Throughout this document, values are a machine-learned model's estimates of what the named functional would produce, not calculations or measurements. Some random noise has been added.

With the estimated HSE functional, the binding energy for neutral defects (positive if bound) for a tungsten-on-germanium substitution neighboring a vanadium-on-germanium substitution in zinc blende Si₀.₅Ge₀.₅ (an ordered alloy) works out to about 1.4 eV.
Within the estimated HSE approximation, the binding energy (positive if they attract) (between neutral defects) for substitutional Ti on the Zn site neighboring substitutional Cl on the O site in wurtzite zinc(II) oxide (P6$_3$mc, No. 186) takes the value -1.35 eV.
The estimated HSE E_b (> 0 is attractive) for neutral pair from neutral constituents for a complex of a Sb vacancy and Ag in an interstitial position in zinc-blende GaSb (#216) is 2.5 eV.
Entry for the Au-Al pair (Au_Si–Al_i) in hafnon (HfSiO4): estimated HSE complex binding energy (positive if bound) for neutral pair from neutral constituents = 7.71 eV.
Entry for one Se atom in place of a host Si atom located at the SiGe (110)/HfSi boundary (remark: an idealized interface): estimated r²SCAN energy of segregation (dopant at the optimal interface site minus dopant in the semiconductor) = -2.37 eV.
The estimated HSE prediction for the pair binding energy for neutral defects (energy cost of separating the pair) of Sb on Si's site next to interstitial S in zinc-blende SiGe (F-43m, an ordered alloy) is 0.86 eV.
In this work, the energy of segregation (dopant at the optimal interface site minus dopant in the semiconductor) for the O_i defect where Pd<sub>2</sub>B (relaxed from COD 1511294) meets Si (001) (remark: an idealized interface) at the estimated r²SCAN level is -0.3 eV.
Within the estimated HSE approximation, the stepwise interstitial binding energy for the defect in diamond cubic Si (Fd-3m) made by adding an interstitial Hf atom to a monovacancy with one Ga substituted in its first shell (remark: all defects neutral) takes the value 3.36 eV.
Applied to Be on the Ge site next to a H interstitial in zinc-blende Si0.5Ge0.5 (ordered arrangement of the alloy atoms), estimated HSE gives the E_bind (positive if bound) for neutral defects as 2.0 eV.
Entry for the Sn/Si (001) interface with a single Cu interstitial (remark: an idealized interface): estimated r²SCAN interface segregation energy (referenced to the dopant inside the semiconductor, negative if the best interface site attracts it) = -1.59 eV.
In the case of a vacancy decorated with two Se and one Ga on adjacent substitutional sites in Si (remark: all defects neutral), the total vacancy-dopant binding energy from estimated HSE is about 6.7 eV.
The estimated HSE prediction for the incremental interstitial binding energy of diamond cubic Si containing one F atom in an interstitial position attached to the Te2V cluster (remark: all defects neutral) is 2.6 eV.
Estimated HSE pairing energy (> 0 is attractive) for neutral pair from neutral constituents for the V(Ga)–Na(i) center in gallium arsenide GaAs: 2.81 eV.
